{"formula": "Au4Bi", "sg": "Imma", "xc": "ML-r2SCAN", "plasma energy [eV]": 4.91}
{"formula": "EuCu4P3", "sg": "P4/mmm", "xc": "ML-r2SCAN", "plasma energy [eV]": 3.82}
{"formula": "Mg5Ti5Cu5Pd2Pt3", "sg": "P3m1", "xc": "ML-r2SCAN", "plasma energy [eV]": 2.32}
{"formula": "Ti8Al8Zn2InPd3", "sg": "P1", "xc": "ML-r2SCAN", "plasma energy [eV]": 1.86}
{"formula": "FeAg", "sg": "P4/nmm", "xc": "ML-r2SCAN", "plasma energy [eV]": 6.37}
{"formula": "LaPt2Al5", "sg": "P6/mmm", "xc": "ML-r2SCAN", "plasma energy [eV]": 4.48}
{"formula": "Ba3La2Ti15Pd8Au3", "sg": "P-3m1", "xc": "ML-r2SCAN", "plasma energy [eV]": 2.26}
{"formula": "NdNiFe", "sg": "P-62m", "xc": "ML-r2SCAN", "plasma energy [eV]": 2.19}
{"formula": "Tb3Ga3Co3PdRh4", "sg": "P3m1", "xc": "ML-r2SCAN", "plasma energy [eV]": 2.62}
{"formula": "TaCrSi", "sg": "P-4", "xc": "ML-r2SCAN", "plasma energy [eV]": 1.29}
{"formula": "Ba3Ca25Sb22", "sg": "P21/m", "xc": "ML-r²SCAN+rVV10", "plasma energy [eV]": 0.75}
{"formula": "LaPt6Zn6", "sg": "Immm", "xc": "ML-r2SCAN", "plasma energy [eV]": 4.34}